NaSc2AsS2 (C2/m) was studied in ML-r²SCAN, where its estimated SOC-corrected minimum direct gap equals 1.1 eV.